A fitted model's guesses for known or invented materials:

Calculations on Zr3Pd2Zn9 (Immm) with ML-r2SCAN meta-GGA yield a plasma frequency of 3.2 eV.
With ML-r2SCAN+rVV10, we obtain for the Td-MoTe2/1L Bi2Te3 contact an ideal work of separation (unrelaxed) of 0.3 J m-2.
With ML-r2SCAN+rVV10, we obtain for non-crystalline (SiO2)0.85(HfO2)0.15 (remark: a learned potential made the glass) a density of 3.1 g/cm³.
Calculations on amorphous Sb40W26Sn11S23 with ML-r2SCAN+rVV10 (remark: a learned potential made the glass) yield a density of 7.7 g/cm³.
Calculations on Dy2Sc2Pb (P4/mbm) with ML-r2SCAN meta-GGA yield a room-temperature resistivity of 117 micro-ohm cm.
Calculations on non-crystalline (SiO2)0.533(ZrO2)0.348(Al2O3)0.087(TiO2)0.033 with ML-r2SCAN with HSE06's shift (remark: a learned potential made the glass; this method failed a lab check) yield a predicted Tauc gap of 5.2 eV.
With ML-r2SCAN+rVV10 with HSE06 band edges, we obtain for Fm-3m Co2FeAl(110) on P21/m TiS3(001) (remark: this method failed a lab check) an n-type Schottky barrier height of 0.2 eV.
Calculations on Zn(0001) on Sc2Si2O7(111) (thortveitite structure) with ML-r2SCAN+rVV10 with HSE06 band edges yield an n-type Schottky barrier height of 2.0 eV.